ML-r²SCAN predicts that Sr₇Mn₄O₁₅ (No. 139) has a hole mass of 2.95 m_e.

ML-r²SCAN gives RbAg₃S₂ (No. 12) a hole mass of 0.85 m_e.

ML-r2SCAN+rVV10 predicts that SrSnSe₃ (No. 62) has a hole mass of 0.75 m_e.

ML-r2SCAN+rVV10 gives Rb₃TaAgAuBr₁₂ (No. 3) a hole mass of 1.60 m_e.

ML-r2SCAN+rVV10 predicts that YHBrI (No. 160) has a hole mass of 1.16 m_e.

ML-r²SCAN predicts that BeAl2SiO6 (P42/n) has a hole mass of 2.97 m_e.

ML-r²SCAN gives Li₉Nb₃Ge₂Ir₂O₂₂ (No. 166) a hole mass of 3.4 m_e.

ML-r2SCAN+rVV10 predicts that Tl₈ReTc₃Br₂₀Cl₄ (No. 107) has a hole mass of 3.9 m_e.

ML-r2SCAN+rVV10 predicts that SrPbCl₆ (No. 15) has a hole mass of 5.8 m_e.

ML-r2SCAN+U gives MgScMoO₄ (No. 74) a hole mass of 3.9 m_e.

ML-r²SCAN gives AgIr(SeO₄)₂ (No. 12) a hole mass of 2.79 m_e.

ML-r²SCAN predicts that RbGa3Cu4Cl16 (P-1) has a hole mass of 15.0 m_e.

ML-r²SCAN predicts that AgBi4F13 (I-4) has a hole mass of 24.0 m_e.

ML-r²SCAN gives NaBiCu2F8 (I422) a hole mass of 12.1 m_e.

ML-r²SCAN gives V₃Sb(PO₄)₆ (No. 1) a hole mass of 22.7 m_e.

ML-r²SCAN predicts that TlZn₂F₆ (No. 12) has a hole mass of 2.56 m_e.

ML-r2SCAN+U+rVV10 gives Cr₃SeBr₇ (No. 8) a hole mass of 3.4 m_e.

ML-r2SCAN+rVV10 predicts that ZrSnF₆ (No. 67) has a hole mass of 1.71 m_e.

ML-r2SCAN+rVV10 predicts that PaSe₂Cl (No. 63) has a hole mass of 0.44 m_e.

ML-r2SCAN+rVV10 predicts that Ho12Te9WS16 (C2/m) has a hole mass of 2.00 m_e.

ML-r²SCAN gives LiCaAs (No. 62) a hole mass of 0.43 m_e.

ML-r²SCAN gives YTaSb₂O₇ (No. 20) a hole mass of 1.44 m_e.

ML-r²SCAN gives BiPa₇O₁₉ (No. 188) a hole mass of 2.34 m_e.

ML-r2SCAN+rVV10, without spin-orbit coupling, averaged at 300 K, over all directions predicts that LiDyO2 (C2/c) has a mean hole mass of 2.46 mₑ.